# Output of a DFT surrogate for known or invented materials (not first-principles results)

W₂CrO₆ in P3 by ML-r2SCAN+U -> electron effective mass 2.5 electron masses
amorphous Ge28Sb9As10S26Te27 by ML-r2SCAN+D3 (remark: a learned potential made the glass) -> predicted gap without tail states 1.3 eV
Fe₂CsSe₃ in Cmcm, As incorporated on the Se sublattice by ML-r2SCAN with HSE06 band edges (remark: further charges may be stable) -> transition level above valence band (0/-1) 1.1 eV
Sr0.5Ca0.5HfO3/PbHfO3 on SrTiO3(001) by an ML model of a dielectric-dependent hybrid with spin–orbit coupling (remark: this method failed a lab check) -> electron barrier from the first layer into the second -2.2 eV
K2Ag2GeSe4 in P63/mmc, Na on K's site by ML-r2SCAN with HSE06 band edges (remark: further charges may be stable) -> transition level above valence band (0/-1) 1.5 eV
ScCa₄AsTe₄ (1 0 0) surface in P4/nmm by ML-r²SCAN -> surface energy 0.4 J/m²
Cu₁₂Sr₂BaS₉ in Pmm2 by ML-r²SCAN -> hole mass 0.9 m_e
Pd(111) deposited on PtCoO₂(01−12) by ML-r2SCAN+rVV10 (remark: this method failed a lab check) -> work of separation 2.3 J/m²
P-B-Nb-O glass (cation ratio P:B:Nb = 66:24:10) by ML-r²SCAN (remark: a learned potential made the glass) -> static dielectric constant 6.2
GaN/Mg₀.₁₂₅Cd₀.₀₆₂₅Zn₀.₈₁₂₅O on GaN(0001) by ML-HSE06 with spin–orbit coupling (remark: this method failed a lab check) -> hole barrier from the first layer into the second 0.0 eV
film of crystalline Ti₃AlC₄ on a-Al₂O₃, interfacial oxygen 4.5 nm⁻² by ML-r²SCAN (remark: a learned potential made the glass; this method failed a lab check) -> effective work function 3.7 eV
hexagonal Nb₃Se₄(10-10) on ZrO₂(100) (P4₂/mnm) by ML-r2SCAN+rVV10 (remark: this method failed a lab check) -> work of separation 1.1 J/m²
monoclinic LuNbO₄(010) on rhombohedral Sb₂Te₂Se(0001) by ML-r2SCAN+rVV10 (remark: this method failed a lab check) -> work of separation 0.3 J/m²
ZrSc12IrN11 in P21 by ML-r2SCAN, quasi-harmonic to first order -> mean linear thermal expansion at 300 K by r2SCAN 7 10⁻⁶/K
W₂PdZn₁₅Ba₃ in Cm by ML-r²SCAN -> bulk modulus 62 GPa
SiO₂ (1 1 0) surface in P2₁/c, from the bulk band edges by ML-r²SCAN -> ionization energy 9.4 eV
Ca(111) deposited on TiO2-terminated SrTiO₃(001) by ML-r2SCAN+rVV10 with HSE06 band edges -> electron barrier -0.1 eV
AuZn2Ga8 in C2/m by ML-r²SCAN -> bulk modulus 65 GPa
ZnGeO3 in C2/c, (110) surface by ML-r²SCAN -> ionization energy 7.5 eV
cubic NaCl(100)/hexagonal AlN(11-20) by ML-r2SCAN+rVV10 with HSE06 band edges -> valence offset (film less substrate) -2.3 eV
Mo7S8 in P-1, (010) surface by ML-RPBE -> adsorption energy of H by RPBE 0.1 eV
amorphous SiO₂/HfO₂ stack with an oxide layer whose cations are 50% scandium and 50% titanium by ML-r²SCAN (remark: a learned potential made the glass; this method failed a lab check; the HfO2 is largely crystalline) -> threshold shift -0.07 V
Mo₉Sn₂Ga₆O₃₈ (1 1 0) surface in P222₁ by an ML model of the study of adsorption in HSE06+D4 (starting from r2SCAN's structures) -> adsorption energy of CO by HSE06+D4 -0.7 eV
AlAsSb (Sb content 18.75%)/InAlAs (In content 56.25%) on AlAs₀.₇₅Sb₀.₂₅(001) by ML-HSE06 with spin–orbit coupling (remark: this method failed a lab check) -> hole barrier from the first layer into the second -0.1 eV